Q: What does ML-r²SCAN+rVV10 with HSE06 band edges give for Se vacancy in YSeS in Immm (in the growth that favours it most) (remark: further charges may be stable)?
A: The defect formation energy at mid-gap is 0.65 eV.

Q: What does an ML model of the study of a defect (r²SCAN, against HSE06's band edges) give for an interstitial La atom in ZnO in #186 (remark: further charges may be stable)?
A: The defect formation energy at mid-gap under the most favorable growth conditions is 2.22 eV.

Task: estimate the ML-r²SCAN+rVV10 with HSE06 band edges result for antisite Se on the As sublattice in AgIn6Li2As3Se6 in #2 (in the growth that favours it most) (remark: further charges may be stable).
Answer: defect formation energy at mid-gap 0.09 eV

Q: What does ML-r²SCAN with HSE06 band edges give for an Er-on-Hf substitution in HfO2 in #14 (in the growth that favours it most) (remark: further charges may be stable)?
A: The defect formation energy at mid-gap is -0.14 eV.

Q: What does ML-r²SCAN with HSE06 band edges give for a Cu-site vacancy in CuLa3GeS7 in #173 (in the growth that favours it most) (remark: further charges may be stable)?
A: The defect formation energy at mid-gap is 0.02 eV.

Task: estimate the ML-r²SCAN+rVV10 with HSE06 band edges result for an Ag-site vacancy in BiInAg2Te4 in #82 (in the growth that favours it most) (remark: further charges may be stable).
Answer: defect formation energy at mid-gap -0.01 eV

Q: What does ML-r²SCAN with HSE06 band edges give for the Sr self-interstitial in Zn7Sr4Br2O10 in #87 (in the growth that favours it most) (remark: further charges may be stable)?
A: The defect formation energy at mid-gap is 2.20 eV.

Q: What does an ML model of the study of a defect (r²SCAN+rVV10, against HSE06's band edges) give for an interstitial H atom in InVSe2S in #160 (remark: further charges may be stable)?
A: The defect formation energy at mid-gap under the most favorable growth conditions is 1.14 eV.

Task: estimate the ML-r²SCAN with HSE06 band edges result for a Si-on-N substitution in ScN in #225 (in the growth that favours it most) (remark: further charges may be stable).
Answer: defect formation energy at mid-gap 5.51 eV

Task: estimate the ML model of the study of a defect (r²SCAN, against HSE06's band edges, with one trapped carrier's self-interaction removed) result for interstitial F in Ga2TaNb3O12 in Cmm2 (remark: further charges may be stable).
Answer: defect formation energy at mid-gap under the most favorable growth conditions 1.36 eV

Q: What does an ML model of the study of a defect (r²SCAN, against HSE06's band edges, with one trapped carrier's self-interaction removed) give for a Si-on-Sn substitution in Sn9V2Po6O10 in #13 (remark: further charges may be stable)?
A: The defect formation energy at mid-gap under the most favorable growth conditions is 2.22 eV.

Task: estimate the ML model of the study of a defect (r²SCAN+rVV10, against HSE06's band edges, with one trapped carrier's self-interaction removed) result for Tl on Zn's site in Cd4ZnTe5 in R3m (remark: further charges may be stable).
Answer: defect formation energy at mid-gap under the most favorable growth conditions 0.56 eV